ML estimates for possibly hypothetical materials (not calculations):

ML-DFT-r2SCAN predicts that a film of CaMn on a-HfO$_2$ (remark: a learned potential made the glass; this method failed a lab check) has an effective work function (EWF) of 3.24 eV.
ML-DFT-r2SCAN gives ZrAgAl2 (P4/mmm) a free-carrier plasma frequency of 4.89 eV.
ML-DFT-r2SCAN gives Al8 Bi3 Ca4 Ge1 Sb3 Sn1 (I4/mmm, no. 139) a predicted VBM–CBM gap of 0.00 eV.
ML-r²SCAN+U gives Co3 F6 Ga4 O6 (R3, no. 146) (remark: without LO-TO splitting) a highest phonon wavenumber at q = 0 (without LO–TO splitting) of 694 cm^-1.
ML-DFT-r2SCAN gives glassy Si$_{26.6}$Al$_{12}$O$_{41.8}$N$_{19.6}$ (remark: a learned potential made the glass) a ΔE$_{form}$ of -2.29 eV atom⁻¹.
ML-DFT-r2SCAN gives Al2 Cu1 Fe13 Mo1 Sb4 (P$\bar{3}$m1, no. 164) a modulus of elasticity in shear of 41.8 GPa.
ML-DFT-r2SCAN gives B1 Cs3 S3 (P2$_1$/m, no. 11) an ion-clamped dielectric constant (r²SCAN) of 3.29.
ML-r²SCAN, quasi-harmonic to first order predicts that Ga1 O6 Sc1 Te1 (P$\bar{1}$, no. 2) has an α$_V$/3 at 300 K (r2SCAN) of 5.4 ppm/°C.
ML-HSE06 with spin–orbit coupling predicts that In0.75Ga0.25As0.875P0.125/In0.875Ga0.125As on InP(001) (remark: this method failed a lab check) has an electron barrier from In$_{0.75}$Ga$_{0.25}$As$_{0.875}$P$_{0.125}$ into In$_{0.875}$Ga$_{0.125}$As of -0.10 eV.
ML-r²SCAN+rVV10 with HSE06 band edges gives germanium at the arsenic position in As2 Ca2 Mg1 (Cmc2$_1$, no. 36) (remark: further charges may be stable) a charge-state transition level (+1/0) referenced to the VBM of 0.07 eV.
ML-r²SCAN+rVV10 predicts that LiC(112) deposited on body-centered cubic W(100) (remark: this method failed a lab check) has a work of interfacial separation of 2.88 J/m2.
ML-r²SCAN+U predicts that Ca3 Co3 Cu2 O12 (I4$_1$/acd, no. 142) has a formation energy of -1.59 eV atom⁻¹.
ML-r²SCAN with HSE06's shift gives glassy Nb$_{31.6}$Sn$_2$O$_{33.2}$N$_{33.2}$ (remark: a learned potential made the glass; this method failed a lab check) a predicted E$_{Tauc}$ of 2.84 eV.
ML-DFT-r2SCAN gives a neutral oxygen monovacancy in C$_{16}$H$_{11}$NO$_2$ (P$\bar{1}$, no. 2) (O-rich regime) an E$_f$ of 3.13 eV.
ML-HSE06 with spin–orbit coupling gives the GaSb/In$_{0.25}$Al$_{0.625}$Ga$_{0.125}$As heterojunction, pseudomorphic on GaAs(001) (remark: this method failed a lab check) a hole barrier from GaSb into In$_{0.25}$Al$_{0.625}$Ga$_{0.125}$As of 1.41 eV.
ML-r²SCAN+rVV10 predicts that ordered HgTe$_{0.5}$S$_{0.5}$ (Cm, no. 8) has a predicted VBM–CBM gap of 0.00 eV.
ML-DFT-r2SCAN gives a neutral Al vacancy in Fe2PdAl2B2 (Cmmm) (Al-rich) an E$_f$ of 1.95 eV.
an ML model of a dielectric-dependent hybrid with spin–orbit coupling predicts that the PbHfO$_3$/Ba$_{0.5}$Sr$_{0.5}$Zr$_{0.75}$Sn$_{0.25}$O$_3$ heterojunction, pseudomorphic on Ba$_{0.5}$Sr$_{0.5}$Sn$_{0.25}$Ge$_{0.75}$O$_3$(001) (remark: this method failed a lab check) has a hole barrier from PbHfO$_3$ into Ba$_{0.5}$Sr$_{0.5}$Zr$_{0.75}$Sn$_{0.25}$O$_3$ of 1.37 eV.
ML-DFT-r2SCAN gives Ce2 Ga6 Mn1 (Fm$\bar{3}$m, no. 225) a predicted VBM–CBM gap of 0.00 eV.
ML-r²SCAN, from the Fermi surface gives Hf1 Nb1 O6 Sr2 (Fm$\bar{3}$m, no. 225) an average plasma frequency of 3.47 eV.
an ML model of the study of adsorption in HSE06+D4 (starting from r²SCAN's structures) gives the (001) face of In2 P4 Si1 Zn1 (I$\bar{4}$2m, no. 121) an O adsorption energy (HSE06+D4) of 0.42 eV.
ML-DFT-HSE06 gives Al1 Nb1 O4 (Cmcm, no. 63) a high-frequency dielectric constant ε$_∞$ of 3.43.
ML-DFT-r2SCAN gives the (10$\bar{1}$) face of C3 Fe5 Hf1 (C2/m, no. 12) a surface energy per unit area of 2.01 J/m2.
ML-DFT-r2SCAN gives the (110) face of Al1 Be2 Cu1 Se4 (P$\bar{1}$, no. 2) (from the bulk band edges) an E$_{vac}$ − E$_{VBM}$ of 5.41 eV.
ML-r²SCAN+rVV10 predicts that FePd(101) deposited on GaSe(0001) [P6$_3$/mmc] (remark: this method failed a lab check) has a work of interfacial separation of 0.75 J/m2.
ML-r²SCAN+rVV10 gives the W(110)/rutile-structured GeO$_2$(100) interface (remark: this method failed a lab check) a work of separation (WoS) of 2.90 J/m2.
ML-DFT-HSE06 gives Ca7 N24 Si1 W8 (P1, no. 1) a predicted VBM–CBM gap of 2.21 eV.
an ML model of the study of adsorption in HSE06+D4 (starting from r²SCAN's structures) predicts that the (010) face of Co2 Ga3 Nd1 (Cmcm, no. 63) has a Cl adsorption energy (HSE06+D4) of -2.20 eV.
ML-DFT-r2SCAN predicts that Co1 Ga1 N1 Sc2 (P4/mmm, no. 123) has a predicted VBM–CBM gap of 0.00 eV.
ML-r²SCAN+rVV10 gives Ag1 Br9 Ge2 Pb1 Rb2 (Cmcm, no. 63) a formation energy of -1.02 eV atom⁻¹.
ML-DFT-r2SCAN predicts that the (0001) face of Ca1 Ni3 (R$\bar{3}$m, no. 166) has a work function φ of 2.64 eV.
ML-r²SCAN with HSE06's shift gives glassy La$_{33}$Ti$_{5.8}$O$_{61.2}$ (remark: a learned potential made the glass; this method failed a lab check) a predicted E$_{Tauc}$ of 4.69 eV.